Estimates, from a fitted model

Ca2Ce2S5 possesses an ML-estimated fundamental band gap of 2.20 eV.
C2/m MgNbO3 possesses an ML-estimated fundamental band gap of 0.90 eV.
Co3Ag2As4O14 possesses an ML-estimated volume per atom V₀ of 12.03 Å³ per atom.
Sm4Si3O12 possesses an ML-estimated fundamental band gap of 5.30 eV.
Nd3Ho9TiSeS19 possesses an ML-estimated fundamental band gap of 1.64 eV.
SrNi2S2O possesses an ML-estimated highest phonon frequency of 562 cm⁻¹.
ZnBa(CO3)2 possesses an ML-estimated refractive index n of 1.70.
Pna21 Li0.9H0.1InO2 possesses an ML-estimated fundamental band gap of 4.25 eV.
Nb0.01Hf0.99Ta possesses an ML-estimated characteristic Debye temperature of 135 K.
tetragonal Na2PtI4 (space group P4/mmm, No. 123) possesses an ML-estimated highest phonon frequency of 192 cm⁻¹.
BaHgSiSe4 possesses an ML-estimated fundamental band gap of 2.91 eV.
RbGaSe2 possesses an ML-estimated stiffness coefficient C12 of 9.4 gigapascals.